Approximate values from a learned model:

YAg3Al2 (Cmcm) by ML-r²SCAN => phonon-limited resistivity at 300 K 28 μΩ cm
TaSi4Au3 (R-3) by ML-r²SCAN => phonon-limited resistivity at 300 K 46 μΩ cm
Sn4As3 (R-3m) by ML-r²SCAN => phonon-limited resistivity at 300 K 23 μΩ cm
La2B7N (P4/mmm) by ML-r²SCAN => phonon-limited resistivity at 300 K 17 μΩ cm
HgCr2Se4 (Fd-3m) by ML-GGA-PBEsol => phonon-limited resistivity at 300 K 74 μΩ cm
VNiPt2 (I422) by ML-GGA-PBEsol => phonon-limited resistivity at 300 K 24 μΩ cm
In3Cu13Ag3Rh4Au3 (P1) by ML-r²SCAN => phonon-limited resistivity at 300 K 12 μΩ cm
Al5Ge (Cmmm) by ML-GGA-PBEsol => phonon-limited resistivity at 300 K 5 μΩ cm
LaCd6AsRh12 (R3) by ML-r²SCAN => phonon-limited resistivity at 300 K 64 μΩ cm
ordered TiP0.25Sb0.75 (Pm-3m) by ML-PBEsol+SOC => phonon-limited resistivity at 300 K 46 μΩ cm
Pd3P (P2/m) by ML-r²SCAN => phonon-limited resistivity at 300 K 30 μΩ cm
ScRhC2 (P4/nmm) by ML-r²SCAN => phonon-limited resistivity at 300 K 14 μΩ cm
SrTc13 (Fm-3c) by ML-r²SCAN => phonon-limited resistivity at 300 K 129 μΩ cm
BaMg2Ga (P4/nmm) by ML-r²SCAN => phonon-limited resistivity at 300 K 51 μΩ cm
Sr2CaSi6 (P6/mmm) by ML-r²SCAN => phonon-limited resistivity at 300 K 35 μΩ cm
YMg5 (P6/mmm) by ML-GGA-PBEsol => phonon-limited resistivity at 300 K 16 μΩ cm
Zr2Ta2C3 (C2/m) by ML-r²SCAN => phonon-limited resistivity at 300 K 20 μΩ cm
Y3CSe2 (P-3m1) by ML-r²SCAN => phonon-limited resistivity at 300 K 29 μΩ cm
SrCuZn2 (Cmcm) by ML-r²SCAN => phonon-limited resistivity at 300 K 19 μΩ cm
Nb2Tc2NiPt (P-62m) by ML-GGA-PBEsol => phonon-limited resistivity at 300 K 61 μΩ cm
Zr2Ti4VCuN4 (C2) by ML-r²SCAN => phonon-limited resistivity at 300 K 69 μΩ cm
Nb2CSe2 (P-3c1) by ML-GGA-PBEsol => phonon-limited resistivity at 300 K 65 μΩ cm
La2Co4Ag2Sn2Pd (Cmmm) by ML-r²SCAN => phonon-limited resistivity at 300 K 59 μΩ cm
Ni3B2 (R-3c) by ML-r²SCAN => phonon-limited resistivity at 300 K 18 μΩ cm
Ca3InGa (Cmcm) by ML-r²SCAN => phonon-limited resistivity at 300 K 29 μΩ cm
La2Ag3Al (Cm) by ML-r²SCAN => phonon-limited resistivity at 300 K 84 μΩ cm
La2Pt6Al (P-3m1) by ML-r²SCAN => phonon-limited resistivity at 300 K 20 μΩ cm
Pd3Zn2 (R-3m) by ML-r²SCAN => phonon-limited resistivity at 300 K 5 μΩ cm
Sc4GeS3 (I4/mmm) by ML-GGA-PBEsol => phonon-limited resistivity at 300 K 19 μΩ cm
Ni2Al3Ge (Pnma) by ML-GGA-PBEsol => phonon-limited resistivity at 300 K 9 μΩ cm
Mn2CF (P3m1) by ML-r²SCAN => phonon-limited resistivity at 300 K 68 μΩ cm
NiAsSe (P213) by ML-PBEsol+SOC => phonon-limited resistivity at 300 K 26 μΩ cm